# Output of a DFT surrogate (not simulated directly)

Compound, Symmetry, Method, Surface formation energy [J m⁻²]
(001) O4SiSr2 surface, Pnma, ML-r²SCAN+rVV10, 1.00
(021) CaLaZn10 surface, Pmmm, ML-r²SCAN, 1.09